Estimated by a model fitted to DFT

[ML-hybrid DFT (HSE06)] α-quartz SiO2, fluorine-strontium pair (F_i–Sr_Si) (remark: shallow levels aren't counted): E(1+/0) - E_VBM = 1.72 eV
[ML-estimated DFT (r2SCAN)] AlN (P63mc), Mn migration by the interstitial mechanism, wurtzite, charge +2: migration barrier = 2.06 eV